Surrogate-model predictions (not calculations).

Compound; Space group; Method; Refractive index in the long-wavelength limit
Sn3MgB10O14F12; P-1, #2; ML-r²SCAN shifted to the HSE06 gap; 1.58
MgSiN2; I-42d, #122; ML-r²SCAN shifted to the HSE06 gap; 2.0
NbCs2F2Cl4; P21, #4; ML-r²SCAN+rVV10 shifted to the HSE06 gap; 1.7
Cs4GeSnTe6; Cm, #8; ML-r²SCAN+rVV10 shifted to the HSE06 gap; 2.3
AuK3I6; P21/c, #14; ML-r²SCAN shifted to the HSE06 gap + spin-orbit coupling; 2.4
Cr2BiAsO8; Cmmm, #65; ML-r²SCAN+U shifted to the HSE06 gap; 2.3
LaPaBa2As4; P2/m, #10; ML-r²SCAN+rVV10 shifted to the HSE06 gap; 3.6
Cr2AcKO8; P-3m1, #164; ML-r²SCAN shifted to the HSE06 gap; 1.9
Be2BO3I; R-3c, #167; ML-r²SCAN shifted to the HSE06 gap; 1.7
Ag3Cs3P2; R-3m, #166; ML-r²SCAN+rVV10 shifted to the HSE06 gap; 2.6
ZrSe2Br2; C2/m, #12; ML-r²SCAN shifted to the HSE06 gap + spin-orbit coupling; 2.5
AgCr2SbO8; C2/m; ML-r²SCAN shifted to the HSE06 gap; 2.3
Zn2Y2CaGe2Se8; P-1, #2; ML-r²SCAN+rVV10 shifted to the HSE06 gap; 2.9
Pa2MgCs2S7; I4/mmm, #139; ML-r²SCAN+rVV10 shifted to the HSE06 gap; 2.4
RhCo2Ba3O9; C2, #5; ML-r²SCAN+U shifted to the HSE06 gap; 2.7
MgCa2RbCs5Br12; Cc, #9; ML-r²SCAN+rVV10 shifted to the HSE06 gap; 1.7
Nb4Ca5O15; P-3m1, #164; ML-r²SCAN shifted to the HSE06 gap + spin-orbit coupling; 2.1
Nb4Ta4Mn4CaO24; P1, #1; ML-r²SCAN+U shifted to the HSE06 gap; 2.3
CsRbBe2Br6; P-6c2; ML-r²SCAN shifted to the HSE06 gap + spin-orbit coupling; 1.7
RhPSe; Pmn21; ML-r²SCAN shifted to the HSE06 gap + spin-orbit coupling; 4.1
Ca5P3F; I4/mcm, #140; ML-r²SCAN shifted to the HSE06 gap; 2.7
Bi4TlY2RbO10; C2/m, #12; ML-r²SCAN shifted to the HSE06 gap; 2.2
CoSi2O4; P4122, #91; ML-r²SCAN+U shifted to the HSE06 gap; 1.8
LiZr2P3O12; P21/c, #14; ML-r²SCAN shifted to the HSE06 gap; 1.7
Cs2SnSe3; C2/m; ML-r²SCAN+rVV10 shifted to the HSE06 gap; 2.1
RbHg2Nb3O10; P4/mmm; ML-r²SCAN shifted to the HSE06 gap; 2.2
Pb2VO9Ta2; P21/c, #14; ML-r²SCAN+U shifted to the HSE06 gap; 2.2
Cs3InO6; R32, #155; ML-r²SCAN shifted to the HSE06 gap; 1.7
Sr5Bi3N; I4/mcm; ML-r²SCAN+rVV10 shifted to the HSE06 gap; 3.2
CdTe; Pmmn; ML-r²SCAN+rVV10 shifted to the HSE06 gap; 2.7
MnCaB2O5; P-1, #2; ML-r²SCAN+U shifted to the HSE06 gap; 1.7
TlPbF3; Cmcm; ML-r²SCAN shifted to the HSE06 gap + spin-orbit coupling; 1.9